ML estimates:

ML-r2SCAN+rVV10 run on non-crystalline Zr0.4W0.39Si0.15La0.06OxNy (N/(N+O) = 0.13) (remark: a learned potential made the glass) finished: ρ = 5.6 g/cm3
ML-r2SCAN+rVV10 run on non-crystalline Al0.7Si0.3OxNy (N/(N+O) = 0.23) (remark: a learned potential made the glass) finished: ρ = 3.0 g/cm3
ML-r2SCAN+rVV10 run on non-crystalline Sc0.46Al0.31Si0.23O1.615 (remark: a learned potential made the glass) finished: ρ = 3.2 g/cm3
ML-r2SCAN+rVV10 run on non-crystalline Al0.56Si0.33P0.11O1.775 (remark: a learned potential made the glass) finished: ρ = 2.6 g/cm3
ML-r2SCAN run on a-B6Bi32Ni62 (remark: a learned potential made the glass) finished: ρ = 10.0 g/cm3
ML-r2SCAN run on non-crystalline B34Co57Si9 (remark: a learned potential made the glass) finished: ρ = 7.4 g/cm3
ML-r2SCAN+rVV10 run on non-crystalline S13Sb30Se57 (remark: a learned potential made the glass) finished: ρ = 4.8 g/cm3
ML-r2SCAN+rVV10 run on non-crystalline Se36Sn22Zn42 (remark: a learned potential made the glass) finished: ρ = 5.4 g/cm3
ML-r2SCAN+rVV10 run on amorphous Al85N15 oxynitride with 62% N (remark: a learned potential made the glass) finished: ρ = 3.3 g/cm3
ML-r2SCAN run on amorphous Fe83Ta17 (remark: a learned potential made the glass) finished: ρ = 9.9 g/cm3
ML-r2SCAN+rVV10 run on non-crystalline Ga0.8Ge0.2O1.6 (remark: a learned potential made the glass) finished: ρ = 5.0 g/cm3
ML-r2SCAN+rVV10 run on non-crystalline Zr0.52Ta0.26Ti0.22O2.13 (remark: a learned potential made the glass) finished: ρ = 5.9 g/cm3